Machine-learning estimates, not calculations

ML-estimated hybrid DFT (HSE06) run on monoclinic hafnium oxide, Sc substituting for Hf complexed with Na in an interstitial position finished: pair binding energy (Sc_Hf′ + Na_i^• -> (Sc_Hf–Na_i)^×, positive means attraction) = 0.53 eV
ML-estimated hybrid DFT (HSE06) run on 3C-silicon carbide in #216, B substituting for C complexed with Li in an interstitial position finished: pair binding energy (B_C^× + Li_i^• -> (B_C–Li_i)^•, positive means attraction) = 0.48 eV
ML-predicted hybrid DFT (HSE06) run on HZO in #7, missing O atom complexed with Co in an interstitial position, ordered alloy phase finished: pair binding energy (Fermi level at the host's own trapped hole's level, positive means attraction) = -0.8 eV
ML-estimated hybrid DFT (HSE06) run on diamond cubic silicon, Ga at a substitutional site complexed with P at a substitutional site finished: pair binding energy (Fermi energy at the conduction band edge, positive means attraction) = 0.78 eV